Machine-learning estimates for real and hypothetical materials (not calculations)

Calculations on P-3m1 CaMg2N2(10-11) on I-42d CuAlSe2(110) with ML-r2SCAN+rVV10 yield a shortest interatomic distance across the interface of 1.78 Å.
Calculations on monoclinic BiO2(111) grown on hexagonal Zr(10-10) with ML-r2SCAN+rVV10 yield a shortest interatomic distance across the interface of 2.04 Å.